# A fitted model's guesses (not calculations)

With ML-r2SCAN, we obtain for Na4Al3Ge3O12I [P-43n] a zero-point vibrational energy of 73 meV atom⁻¹. With ML-r2SCAN, we obtain for tetragonal PdRb2HgF5 [P4/mbm] a zero-point vibrational energy of 32 meV atom⁻¹. With ML-r2SCAN+rVV10, we obtain for orthorhombic RhTaSe5 [Cmc2_1] a zero-point vibrational energy of 30 meV atom⁻¹. With ML-r2SCAN, we obtain for triclinic YP5O14 [P1] a zero-point vibrational energy of 101 meV atom⁻¹.